Approximate values from a learned model for real and hypothetical materials

Fe solute in Ta at 500 K by ML-r²SCAN → ΔG$_{seg}$ at grain boundaries -0.92 eV
Os solute in Ta at 600 K by ML-r²SCAN → ΔG$_{seg}$ at grain boundaries -0.37 eV
Cl in Mo at 550 K by ML-r²SCAN → ΔG$_{seg}$ at grain boundaries -2.26 eV
Mg solute in Ir at 600 K by ML-r²SCAN → ΔG$_{seg}$ at grain boundaries -0.41 eV
Pd solute in Co at 400 K by ML-r²SCAN → ΔG$_{seg}$ at grain boundaries -0.32 eV
Ta solute in Ru at 550 K by ML-r²SCAN → ΔG$_{seg}$ at grain boundaries -0.26 eV
Mn solute in Ta at 600 K by ML-r²SCAN → ΔG$_{seg}$ at grain boundaries -0.70 eV
Sc solute in Cu at 500 K by ML-r²SCAN → ΔG$_{seg}$ at grain boundaries -0.84 eV
Si solute in Pd at 650 K by ML-r²SCAN → ΔG$_{seg}$ at grain boundaries -0.93 eV
H solute in W at 550 K by ML-r²SCAN → ΔG$_{seg}$ at grain boundaries -1.43 eV
B in Al at 750 K by ML-r²SCAN → ΔG$_{seg}$ at grain boundaries -0.77 eV
Ti solute in Mo at 650 K by ML-r²SCAN → ΔG$_{seg}$ at grain boundaries -0.10 eV